Ca3BN3 (P4/mmm), La substituting for Ca (La_Ca) | ML-r²SCAN with HSE06 band edges (remark: further charges may be stable) | (0/+1) CTL above the VBM: 1.27 eV
zinc metatitanate (ZnTiO3) (Cmc2_1) | ML-HSE06 hybrid DFT | estimated Eg: 4.21 eV
Cu5S4 (P2_1/c) | ML-r²SCAN+rVV10 | formation energy per atom: -0.23 eV/atom
NaLaY3Ag3S8 (C2/m), Mg on Na's site | ML-DD-RSH-CAM (remark: further charges may be stable) | (0/+1) CTL above the VBM: 2.91 eV